Approximate values from a learned model for materials that may not exist (not first-principles results):

Calculations on LiSbTeO₅ [P2₁/c] with ML-r2SCAN + spin-orbit coupling yield a spin splitting of the valence band of 0.0 meV. Calculations on HfMg₆Be₄N₈ [I4/mcm] with ML-GW (G₀W₀@r2SCAN) yield a predicted lowest direct bandgap including spin-orbit interaction of 3.4 eV. Calculations on Ra₂P₂O₇ [C2/m] with ML-r2SCAN shifted to the HSE06 gap yield a refractive index at 589 nm of 1.6. Calculations on Sc₄PdC₂ [Cmcm] with ML-DFT (r2SCAN) yield a T_lum (film thickness 10 nm) of 30 %. Calculations on Rb₃Y(AsO₄)₂ [P3̄m1] with ML-hybrid DFT (HSE06) yield an optical polarizability of 21 Å³ per formula unit. Calculations on Y6Bi2Sn3In [C2/m] with ML-r2SCAN+rVV10 yield an interband part of Im ε(ω) at a photon energy of 1.25 eV of 19. With ML-HSE06 + spin-orbit coupling, we obtain for InAs0.9375P0.0625/In0.625Al0.375As0.875P0.125 on GaSb(001) a predicted E_g(In₀.₆₂₅Al₀.₃₇₅As₀.₈₇₅P₀.₁₂₅) of 0.8 eV. With ML-DFT (r2SCAN), we obtain for Nb₂CoIr₅ [Amm2] a cohesive energy per atom with spin-orbit coupling (SOC) of 6.7 eV per atom. Calculations on K₂FeNdO₄ [Pna2₁] with ML-r2SCAN+U yield a B/G of 2.2. Calculations on Ca₂MgH₆ [P3̄m1] with ML-r2SCAN shifted to the HSE06 gap yield a refractive index perpendicular to the c axis at 589 nm of 2.1. Calculations on Hf₉Al₉Fe₃Si₄Ge₂ [C2/m] with ML-DFT (r2SCAN) yield a largest local moment of 1.3 μB. With ML-r2SCAN with HSE06 band edges, we obtain for a substitutional Ni impurity at the O site in Cu₂WO₄ [P1̄] (remark: further charges may be stable) a transition level ε(-1/0) measured down from the CBM of 1.1 eV. With ML-DFT (r2SCAN), we obtain for Nb₂NiCd [Pmn2₁] an unscreened intraband plasma energy of 3.8 eV. Calculations on CaZr₂WO₈ [Cmmm] with ML-DFT (r2SCAN) yield a modulus of hydrostatic compression of 184 GPa. With ML-r2SCAN+U, we obtain for Hg₃MoO₃Br₂F [P1] a largest local moment of 0.5 μB. Calculations on a Ni interstitial defect in Mg₂ZnO₃ [P3̄m1] with ML-r2SCAN, against HSE06's band edges yield a depth of the defect's deepest level from the nearer band edge of 2.0 eV.